At the ML-DFT (r2SCAN) level, La in an hcp Co matrix (T = 600 K) shows a free energy of solute segregation to grain boundaries of -1.81 eV. At the ML-DFT (r2SCAN) level, Tc in Mo at 600 K shows a free energy of solute segregation to grain boundaries of -0.37 eV. According to ML-DFT (r2SCAN), potassium in nickel at 550 K has a free energy of solute segregation to grain boundaries of -2.01 eV. According to ML-DFT (r2SCAN), Na in Ta at 600 K has a free energy of solute segregation to grain boundaries of -1.02 eV. At the ML-DFT (r2SCAN) level, zinc in platinum at 900 K shows a free energy of solute segregation to grain boundaries of 0.02 eV. According to ML-DFT (r2SCAN), Co in Rh at 400 K has a free energy of solute segregation to grain boundaries of -0.18 eV. According to ML-DFT (r2SCAN), nitrogen in copper at 800 K has a free energy of solute segregation to grain boundaries of -0.57 eV. According to ML-DFT (r2SCAN), manganese in silver at 900 K has a free energy of solute segregation to grain boundaries of -0.01 eV. According to ML-DFT (r2SCAN), magnesium in copper at 900 K has a free energy of solute segregation to grain boundaries of -0.44 eV. According to ML-DFT (r2SCAN), Cd in Ni at 750 K has a free energy of solute segregation to grain boundaries of -0.72 eV. According to ML-DFT (r2SCAN), bismuth in cobalt at 750 K has a free energy of solute segregation to grain boundaries of -1.05 eV. According to ML-DFT (r2SCAN), gold in titanium at 900 K has a free energy of solute segregation to grain boundaries of -0.33 eV. According to ML-DFT (r2SCAN), Ge in Ni at 900 K has a free energy of solute segregation to grain boundaries of -0.36 eV. According to ML-DFT (r2SCAN), Pb in Ru at 600 K has a free energy of solute segregation to grain boundaries of -1.01 eV. According to ML-DFT (r2SCAN), sulfur in tungsten at 700 K has a free energy of solute segregation to grain boundaries of -2.91 eV. According to ML-DFT (r2SCAN), aluminum in palladium at 500 K has a free energy of solute segregation to grain boundaries of -0.18 eV. According to ML-DFT (r2SCAN), nitrogen in copper at 400 K has a free energy of solute segregation to grain boundaries of -0.68 eV. At the ML-DFT (r2SCAN) level, strontium in ruthenium at 400 K shows a free energy of solute segregation to grain boundaries of -1.69 eV. At the ML-DFT (r2SCAN) level, boron in tantalum at 600 K shows a free energy of solute segregation to grain boundaries of -2.62 eV. According to ML-DFT (r2SCAN), K in an hcp Co matrix (T = 600 K) has a free energy of solute segregation to grain boundaries of -1.75 eV. At the ML-DFT (r2SCAN) level, Pd in W at 450 K shows a free energy of solute segregation to grain boundaries of -1.52 eV. According to ML-DFT (r2SCAN), Tl in Ni at 650 K has a free energy of solute segregation to grain boundaries of -0.97 eV. According to ML-DFT (r2SCAN), carbon in aluminum at 450 K has a free energy of solute segregation to grain boundaries of -0.51 eV. At the ML-DFT (r2SCAN) level, Zr in Al at 400 K shows a free energy of solute segregation to grain boundaries of -0.47 eV.